Estimates for ideal, clean interfaces

According to surrogate r²SCAN+rVV10, Pm-3m HfRu(100) on R-3m BaTiF6(10-10) (remark: this method failed a lab check: work of separation) has a work of separation of 1.29 J/m². At the surrogate r²SCAN+rVV10 level, ScPdSb(100) deposited on HfPdSn(100) shows a work of separation of 2.74 J/m². According to surrogate r²SCAN+rVV10, PtGe2(110) deposited on FeAl3Si2(001) has a work of separation of 2.4 J/m². At the surrogate r²SCAN+rVV10 level, P63/mmc Ti2AlC(0001) on Pnma TiB(001) shows a work of separation of 4.37 J/m². At the surrogate r²SCAN+rVV10 level, Cs2PtC2(10-10) deposited on tetragonal GeO2(100) shows a work of separation of 0.53 J/m². At the surrogate r²SCAN+rVV10 level, Pa-3 PdAs2(110) on Pm-3m YZn(110) shows a work of separation of 2.88 J/m². According to surrogate r²SCAN+rVV10, TaON(100) deposited on SrO(100) has a work of separation of 1.02 J/m². According to surrogate r²SCAN+rVV10, P42/mnm MoO2(101) on I41/amd Sn(100) has a work of separation of 1.07 J/m².